compound, symmetry, theory, modulus of elasticity in shear [GPa]
CdSn₄Te₅, No. 166, ML-r2SCAN+rVV10, 26.0